Values estimated by a neural network for real and hypothetical materials:

Calculations on Ca2B3CuGe4 (P-4m2) with ML-DFT-r2SCAN yield an ε<sub>2</sub> at 2 eV excluding the intraband (Drude) term of 14.3.
Calculations on Zr<sub>5</sub>Pt (P4/mmm, No. 123) with ML-DFT-r2SCAN yield an ε<sub>2</sub> at 2 eV excluding the intraband (Drude) term of 20.4.